Estimated by a model fitted to DFT

Zr_C–V_C pair, q = +4 in SiC (P63mc) (4H) was studied in ML-estimated HSE06, where its rate-limiting migration barrier equals 4.84 eV.